- (100)-oriented FeGa$_6$In$_3$ surface (P2$_1$/m): ML-RPBE adsorption energy of HCOO by RPBE -0.79 eV
- Os3B (Pnma), (001) surface: an ML model of the study of adsorption in HSE06 (starting from r2SCAN+rVV10's structures) adsorption energy of CO by HSE06 -2.27 eV
- Mn3Rh4Zn (Pmmm), (111) surface: ML-RPBE adsorption energy of H by RPBE -0.54 eV
- (113)-oriented Ag$_{13}$Pd$_3$ surface (Amm2): ML-RPBE adsorption energy of O by RPBE 1.86 eV
- (001)-oriented In$_3$K$_2$ surface (Immm): an ML model of the study of adsorption in HSE06 (starting from r2SCAN's structures) adsorption energy of H2O by HSE06 -0.38 eV
- (111)-oriented Au$_6$InZn surface (Fm-3m): ML-RPBE adsorption energy of CO by RPBE -0.05 eV
- (010)-oriented CoFe$_2$Sc$_3$Si$_9$ surface (Cmcm): an ML model of the study of adsorption in HSE06+D4 (starting from r2SCAN's structures) adsorption energy of O by HSE06+D4 -1.46 eV
- (100)-oriented N$_4$ScZr$_3$ surface (C2/m): ML-RPBE adsorption energy of OH by RPBE -1.48 eV
- MgW2Ni9 (P4/mmm), (100) surface: ML-BEEF-vdW, on RPBE's structures adsorption energy of H by BEEF-vdW -0.73 eV
- (10-13)-oriented BMo$_4$Zn$_9$ surface (P6$_3$/mmc): ML-RPBE adsorption energy of C by RPBE 1.96 eV
- (110)-oriented Hf$_2$PbRe surface (Fm-3m): ML-RPBE adsorption energy of O by RPBE -2.15 eV
- LaAu5 (P6/mmm), (10-10) surface: an ML model of the study of adsorption in HSE06+D4 (starting from r2SCAN's structures) adsorption energy of N by HSE06+D4 -0.73 eV
- BaGa6Au6Se2 (I4/mmm), (110) surface: ML-r²SCAN adsorption energy of S by r2SCAN -0.87 eV
- (112)-oriented LaNiO$_4$ surface (Cmcm): ML-r²SCAN adsorption energy of H by r2SCAN -2.11 eV
- (10-11)-oriented Gd$_2$InO$_6$Sc surface (P-3m1): an ML model of the study of adsorption in HSE06+D4 (starting from r2SCAN's structures) adsorption energy of F by HSE06+D4 0.18 eV
- (0001)-oriented Al$_7$CsGe$_2$Si$_9$Th$_6$ surface (P-6m2): an ML model of the study of adsorption in HSE06+D4 (starting from r2SCAN+rVV10's structures) adsorption energy of CO by HSE06+D4 -0.62 eV